Machine-learning estimates (not calculations)

When the Ca-Pd-Al compound Ca$_4$Pd$_2$Al$_3$ in C2/m, monoclinic is calculated with ML-DFT (r2SCAN), the largest principal plasma frequency is 4.11 eV.
When C13H10AuF2N3 in Cc is calculated with ML-r²SCAN+rVV10 shifted to the HSE06 gap, the absorption threshold for vertical transitions at α = 1 μm⁻¹ is 3.57 eV.